Machine-learning estimates, not calculations

monoclinic HfO2 (P21/c), complex of one N atom in an interstitial position and substitutional N on the O site at nearest-neighbour separation
functional: ML-predicted HSE06
association energy for N_O(+2) + N_i(+2) → N_O–N_i(+4): 0.96 eV

β-Ga2O3, substitutional La on the Ga sublattice next to a Na_i interstitial
functional: ML-estimated HSE06
association energy for La_Ga(0) + Na_i(+1) → La_Ga–Na_i(+1): 0.14 eV

zinc-blende ZnSe, Na_i interstitial beside fluorine in place of one selenium atom
functional: ML-HSE06
Fermi-level-dependent binding energy at mid-gap: -0.18 eV

diamond cubic Si (Fd-3m), Cl_i-Mn_i pair
functional: estimated HSE06
fixed-charge binding energy (q = +1): 0.99 eV

zinc-blende GaAs, Sc-on-Ga substitution with a single F atom replacing As as its nearest neighbour
functional: ML-estimated HSE06
binding energy (positive if they attract) (F_As(+2) + Sc_Ga(0) → F_As–Sc_Ga(+2)): 0.68 eV

4H-SiC, Si vacancy and Mo on the C sublattice on neighbouring sites
functional: surrogate HSE06
energy gain upon Mo_C(+1) + v_Si(-1) → Mo_C–v_Si(0): 5.47 eV

bixbyite In2O3, F-on-O substitution directly beside a single O interstitial
functional: ML-HSE06
binding energy (positive if they attract) (F_O(+1) + O_i(+1) → F_O–O_i(+2)): -0.33 eV

wurtzite AlN, Nb_Al-V_N pair
functional: ML-predicted HSE06
pair binding energy (Nb_Al(+2) + v_N(+1) → Nb_Al–v_N(+3)): -0.79 eV